In₂Zn₅Si₂Te₁₂ (Cm, no. 8)
functional: ML-r2SCAN and r2SCAN+rVV10
ε(0): 11.6

MgGaAl4Te8 (P-42m), (001) surface
functional: ML-r²SCAN
specific surface energy: 0.17 J/m²

Pt₂PdMn₃SeO₁₁ (R3, no. 146)
functional: ML-r2SCAN+U
shear modulus: 70 GPa

WGd₂O₆ (P321, no. 150), neutral vacancy on the O sublattice (V_O), in the oxygen-rich limit
functional: ML-r²SCAN
E_form: 5.71 eV